Machine-learning estimates for known or invented materials.

When Ca6PbO8 in Fm-3m is calculated with ML-DFT (r2SCAN), the universal elastic anisotropy index is 0.044.
We ran ML-DFT (r2SCAN) on MgFe3Ge2 in P63/mmc and found that its speed of sound (longitudinal) is 5.01 km s⁻¹.